Approximate values: calculated results with some random noise added.

Evaluating the metastable transition level above valence band (+2/+1) for C on O's site in HfZrO4 (Pc, an ordered alloy) with approximate r²SCAN gives 2.82 eV.
The predicted segregation energy (from the interior of Si) for Tl_Ge or Tl_Si at the Ge/Si(111) interface (1.95×10¹⁴ per cm²), using approximate r²SCAN, is about -0.30 eV.
According to approximate r2SCAN with HSE06 band edges, the hole barrier for the SiGe(110)–dinickel silicide interface equals 0.49 eV.
Here the free energy of segregation to grain boundaries for Cd in Co at 700 K is given by approximate r²SCAN as about -1.00 eV.
Approximate r²SCAN partition energy (inside Ge less inside Si0.25Ge0.75) for Se in place of Ge or Si at the interface of Ge on Si0.25Ge0.75(001) (1.59×10¹⁴ per cm²) (remark: the alloy is an ordered stand-in): about 0.09 eV.
The approximate HSE number for the metastable transition level above valence band (+4/+3) of a C atom occupying an O lattice site paired with a S atom occupying an O lattice site in monoclinic Ga2O3 (remark: C_O–S_O(+4) may not be converged; the host may rearrange around C_O–S_O(+4)) is about 1.49 eV.
Density functional theory with approximate HSE puts the binding energy (positive if they attract) (between neutral defects) for Mg on In's site next to Mg on In's site in zinc-blende InP (F-43m) (remark: the host may rearrange around Mg_In–Mg_In(0)) at about 0.04 eV.
Next is a Li atom occupying a Zn lattice site paired with a N atom occupying an O lattice site in wurtzite ZnO (P63mc) (remark: at or just beyond a band edge in HSE06), where approximate HSE puts the transition level above valence band (-1/-2) at 2.85 eV.
System: the Ti2AlN(0001) (P63/mmc)/silver hexafluorotantalate (001) (P42/mcm) interface (remark: this method failed a lab check: work of separation); functional: approximate r2SCAN+rVV10; work of separation: 1.72 J/m².
In the approximate HSE description of a Hf atom occupying an Al lattice site paired with a Zr atom occupying an Al lattice site in 2H-AlN, the transition level below conduction band (0/-1) is 0.38 eV.
Question: For a-Co0.50Si0.50/Si interface model 1 with P_Si in plane 5 (site 1, 4 Si in the first shell), what is the segregation energy from the bulk in approximate HSE06 + spin-orbit coupling? Answer: -0.79 eV.
Approximate r²SCAN energy relative to the main interface site (in place of Si, in the fifth atomic layer of Si) for B in place of Ge or Si at the interface of Ge on Si(110) (1.59×10¹⁴ per cm²): about 0.4 eV.
The approximate r²SCAN result for the vacancy formation energy of migration of the Ag_Ir–Vac_Ir pair in fcc Ir (Fm-3m) is about 1.58 eV.
If you need the segregation energy per defect for a (11-23) grain boundary in Ru with S for its tight atom, approximate r²SCAN gives -2.36 eV.
According to approximate HSE06 + spin-orbit coupling, the segregation energy from the bulk for In for Si in plane 3 (site 1, with 4 Si as neighbours) at a contact of amorphous Ti0.50Si0.50 on Si, sample 3 equals about -1.56 eV.
If you need the energy relative to the main interface site (in place of Si, in the third atomic layer of Si) for a substitutional Te impurity (Ge or Si site) at the Si0.75Ge0.25-on-Si(001) interface (1.69×10¹⁴ per cm²) (remark: the alloy is an ordered stand-in), approximate r²SCAN gives 0.0 eV.
